According to ML-r2SCAN+rVV10, As2S3 in Pnma (remark: without LO-TO splitting) has a maximum zone-center phonon frequency (no LO-TO splitting) of 391 cm-1.
At the ML-r2SCAN+rVV10 level, InS2SbSe (100) in P2/c (from the bulk band edges) shows an ionization potential (IP) of 5.8 eV.
At the ML-DFT (r2SCAN) level, Al5Ca3In3La4Zn2 in I-42m shows an estimated E_gap of 0.0 eV.
According to ML-DFT (r2SCAN), SrMg2In4Al in R-3m has a formation energy of -0.2 eV per atom.